Estimated by a model fitted to DFT

estimated r²SCAN+rVV10 run on YFeO3(100) (Pnma) covered by TaON(100) (P21/c) finished: work of separation = 1.52 J/m²
estimated r²SCAN+rVV10 run on LaAlO3(110) (Pm-3m) covered by LaZn(110) (Pm-3m) (remark: this method failed a lab check: work of separation) finished: work of separation = 2.19 J/m²
estimated r²SCAN+rVV10 run on aluminium diboride-structured YB2(10−11) covered by Al(111) (remark: this method has passed no lab check, and failed one on pairs that react) finished: work of separation = 2.36 J/m²
estimated r²SCAN+rVV10 run on AlTi4N3(0001) (P63/mmc) covered by MnIr(101) (P4/mmm) finished: work of separation = 4.89 J/m²
estimated r²SCAN+rVV10 run on ZnAs(001) (Pbca) covered by Nb5Te4(110) (I4/m) (remark: this method failed a lab check: work of separation) finished: work of separation = 0.63 J/m²
estimated r²SCAN+rVV10 run on TiTc(110) (Pm-3m) covered by AlTi4N3(0001) (P63/mmc) finished: work of separation = 4.87 J/m²
estimated r²SCAN+rVV10 run on Sc5Ge3(0001) (P63/mcm) covered by Zr2Ni(110) (I4/mcm) finished: work of separation = 2.72 J/m²
estimated r²SCAN+rVV10 run on Mg3Nb6O11(01-12) (P-3m1) covered by TaN(100) (Fm-3m) (remark: this method failed a lab check: work of separation) finished: work of separation = 2.28 J/m²
estimated r²SCAN+rVV10 run on C2/m MgV2O6(001) on P-6m2 GaSe(0001) finished: work of separation = 0.25 J/m²
estimated r²SCAN+rVV10 run on Pm-3n Mo3Ga(100) on I4/mmm TiGa3(001) finished: work of separation = 4.01 J/m²
estimated r²SCAN+rVV10 run on HgF2(111) (Fm-3m) covered by Ag2O(100) (Pn-3m) finished: work of separation = 1.09 J/m²
estimated r²SCAN+rVV10 run on Pd2Si(10-10) (P-62m) covered by MgPd(100) (Pm-3m) finished: work of separation = 3.2 J/m²
estimated r²SCAN+rVV10 run on BaWO4(001) (I41/a) covered by LaOCl(001) (P4/nmm) finished: work of separation = 0.7 J/m²
estimated r²SCAN+rVV10 run on SrMg(100) (Pm-3m) covered by LiPb(10-11) (R-3m) finished: work of separation = 1.36 J/m²
estimated r²SCAN+rVV10 run on ScPtSb(100) (F-43m) covered by Li(100) (Im-3m) (remark: this method failed a lab check: work of separation) finished: work of separation = 1.55 J/m²
estimated r²SCAN+rVV10 run on Re-ended rhenium diboride-structured ReB2(0001) covered by Li(110) (remark: this method has passed no lab check, and failed one on pairs that react) finished: work of separation = 2.29 J/m²
estimated r²SCAN+rVV10 run on TaON(100) (P21/c) covered by YAg(100) (Pm-3m) (remark: this method failed a lab check: work of separation) finished: work of separation = 3.38 J/m²
estimated r²SCAN+rVV10 run on P6/mmm YbSi2(11-21) on Cc Cu2GeSe3(010) (remark: this method failed a lab check: work of separation) finished: work of separation = 1.33 J/m²
estimated r²SCAN+rVV10 run on Nd2S3(101) (Pnma) covered by Bi2O2Se(103) (I4/mmm) finished: work of separation = 0.79 J/m²
estimated r²SCAN+rVV10 run on Mg2SiO4(100) (Pnma) covered by CuAu(001) (P4/mmm) (remark: this method failed a lab check: work of separation) finished: work of separation = 1.3 J/m²
estimated r²SCAN+rVV10 run on Ca2SiO4(100) (Pnma) covered by K2SnCl6(110) (Fm-3m) finished: work of separation = 0.55 J/m²
estimated r²SCAN+rVV10 run on Li(111) (Im-3m) covered by Ti3Al(0001) (P63/mmc) finished: work of separation = 1.95 J/m²
estimated r²SCAN+rVV10 run on HfIr3(111) (Pm-3m) covered by LaCd(100) (Pm-3m) finished: work of separation = 3.47 J/m²
estimated r²SCAN+rVV10 run on Co2MnSi(111) (Fm-3m) covered by RuAl(100) (Pm-3m) finished: work of separation = 5.34 J/m²
estimated r²SCAN+rVV10 run on PmPo(100) (Fm-3m) covered by Ba2Nb5O9(001) (P4/mmm) finished: work of separation = 1.19 J/m²
estimated r²SCAN+rVV10 run on ZnPdF6(0001) (R-3) covered by Al(111) (Fm-3m) (remark: this method failed a lab check: work of separation) finished: work of separation = 5.15 J/m²
estimated r²SCAN+rVV10 run on RhSi(110) (P213) covered by Al(110) (Fm-3m) finished: work of separation = 2.38 J/m²
estimated r²SCAN+rVV10 run on Cmcm ZrSi(010) on Fm-3m ZrB12(111) finished: work of separation = 3.85 J/m²
estimated r²SCAN+rVV10 run on Fd-3m YPt2(111) on P4/nmm BiOCl(001) (remark: this method failed a lab check: work of separation) finished: work of separation = 1.13 J/m²
estimated r²SCAN+rVV10 run on ZnWO4(010) (P2/c) covered by NbTe4(100) (P4/mcc) (remark: this method failed a lab check: work of separation) finished: work of separation = 0.36 J/m²
estimated r²SCAN+rVV10 run on Si2N2O(100) (Cmc21) covered by YRh2(110) (Fd-3m) (remark: this method failed a lab check: work of separation) finished: work of separation = 3.28 J/m²
estimated r²SCAN+rVV10 run on TiAl(101) on MgF2(110) (rutile structure) (remark: this method failed a lab check: a work of adhesion's change between two substrates) finished: work of separation = 0.68 J/m²